Machine-learning estimates for possibly hypothetical materials (not calculations):

Calculations on In0.25Ga0.75As/In0.1875Ga0.8125As0.625P0.375 on GaAs(001) with ML-HSE06 with spin–orbit coupling (remark: this method failed a lab check) yield a VBO (In0.25Ga0.75As relative to In0.1875Ga0.8125As0.625P0.375) of 0.24 eV. With ML-r2SCAN+rVV10 with HSE06 band edges, we obtain for Pt(001) deposited on HfGeO4(001) (scheelite structure) an electron Schottky barrier of 2.46 eV. With ML-r2SCAN, we obtain for Cs3AcF6 (cesium actinium fluoride) (P2_1/c, no. 14) an electron band mass of 0.49 mₑ. With ML-r2SCAN, we obtain for UCr4C4 (I4/m) an estimated bandgap of 0.00 eV. Calculations on MnSn2NbO8 (R-3) with ML-r2SCAN+U yield an electron band mass of 1.84 mₑ. With ML-r2SCAN+rVV10, we obtain for amorphous Cr32As68 (remark: a learned potential made the glass) an E_form of -0.07 eV per atom. Calculations on C12H8WN4O2 (C2/c) with ML-HSE06 yield an estimated bandgap of 2.63 eV. Calculations on Cd0.9375Mg0.0625S/MgS on AlP(001) with ML-HSE06 with spin–orbit coupling (remark: this method failed a lab check) yield a VBO (Cd0.9375Mg0.0625S relative to MgS) of 0.95 eV. With ML-r2SCAN, we obtain for amorphous 83.7SiO2–8.7B2O3–7.6Al2O3 (mol%) (remark: a learned potential made the glass) a zero-frequency dielectric constant of 4.00. Calculations on amorphous Sb16Zn14As52S18 with ML-r2SCAN (remark: a learned potential made the glass) yield a zero-frequency dielectric constant of 21.1. Calculations on amorphous Ir70Al30 oxynitride with 48% N with ML-r2SCAN+rVV10 (remark: a learned potential made the glass) yield a modulus of elasticity of 133 GPa. With ML-HSE06, we obtain for C4H7Cl3O (P3, no. 143) an estimated bandgap of 6.25 eV. With ML-r2SCAN, we obtain for a film of AlBa on Al2O3, with 7 O/nm² at the interface (remark: a learned potential made the glass; this method failed a lab check) a gate electrode EWF of 3.22 eV. Calculations on the ZrRu/6H-SiC(0001) interface with ML-r2SCAN yield an interface energy E_int of 1.93 J m⁻². Calculations on a dilute Zn solute in Ru (P6_3/mmc, no. 194) with ML-r2SCAN yield a ΔH_sol (elemental solute reference) of 0.47 eV. With ML-r2SCAN+rVV10, we obtain for the Ge2ON2(100) [Cmc2_1]/BP(110) [F-43m] interface (remark: this method failed a lab check) an interfacial work of separation of 2.86 J m⁻². Calculations on monolayer MoSi2N4 on Zn(0001) with ML-r2SCAN+rVV10 yield a work of separation without relaxation of 0.37 J m⁻². With ML-r2SCAN+rVV10 with HSE06 band edges, we obtain for Ia-3 In2O3(110) on Fm-3m CsF(100), fit 2 a VBO (In2O3 relative to CsF) of 2.02 eV. Calculations on lithium at an interstitial site in Ti(SeO3)2 (P2_1/c, no. 14) with ML-r2SCAN with HSE06 band edges (remark: further charges may be stable) yield a (0/1+) donor level above the valence band of 3.44 eV. Calculations on a-SiO2/a-HfO2 (oxide layer: 50% Ga + 50% Ge) with ML-r2SCAN (remark: a learned potential made the glass; this method failed a lab check; the HfO2 is largely crystalline) yield a Vth change of 0.069 V. With ML-r2SCAN, we obtain for Sr2SnO4 (strontium tin oxide) (P-43m, no. 215) (remark: without LO-TO splitting) a maximum zone-center phonon frequency (no LO-TO splitting) of 674 cm⁻¹. Calculations on C2/m AlWO4(20-1) on Fd-3m MgCu2(100), fit 3 with ML-r2SCAN+rVV10 (remark: this method failed a lab check) yield an interfacial work of separation of 1.85 J m⁻². Calculations on a (130) slab of Sc3AgC (scandium silver carbide) (Imma, no. 74) with ML-r2SCAN yield a surface energy of 1.53 J m⁻². Calculations on the 1L PbI2/Au(111) interface with ML-r2SCAN+rVV10 yield a work of separation without relaxation of 0.40 J m⁻². With ML-r2SCAN, we obtain for Mg2Cu3In2 intermetallic (R-3m, no. 166) a Drude plasma energy ħΩ_p of 6.69 eV. Calculations on the 1L arsenene/PtTe interface with ML-r2SCAN+rVV10 with HSE06 band edges (remark: this method failed a lab check) yield an electron Schottky barrier of 1.10 eV. With ML-HSE06, we obtain for In2Ag6As3Rh3S9 (Cc, no. 9) an optical permittivity ε_opt of 10.4. With ML-r2SCAN, we obtain for BaGa2Si2Hg4Au (R-3m, no. 166) a Drude plasma energy ħΩ_p of 4.52 eV. Calculations on P6/mmm NbAu2(10-10) on C2/m Al2O3(100) with ML-r2SCAN+rVV10 with HSE06 band edges (remark: this method failed a lab check) yield an electron Schottky barrier of 1.66 eV. With ML-r2SCAN+rVV10, we obtain for GeSeAsBi (Cm, no. 8) a B_0 of 35.8 GPa. With ML-r2SCAN, we obtain for Ba2La2CoCu4S3O5 (R3m, no. 160) (remark: without LO-TO splitting) a maximum zone-center phonon frequency (no LO-TO splitting) of 552 cm⁻¹. Calculations on a nitrogen-for-oxygen substitution in BaGeO3 (P2_12_12_1, no. 19) with ML-r2SCAN with HSE06 band edges (remark: further charges may be stable) yield a (1−/0) acceptor level above the valence band of 2.28 eV.